formula, space group, case, functional, ionization energy [eV]
Ca2ThPbMo2O12, I41/a, (001) surface, ML-DFT-r2SCAN, 7.4
RbLaS4, P4/nbm, (110) surface, ML-r2SCAN+rVV10, 4.4